Machine-learning estimates, not calculations

When cubic Fe(100) grown on cubic ZrRh₃(110) is calculated with ML-predicted r2SCAN+rVV10, the work of separation is 4.36 J/m².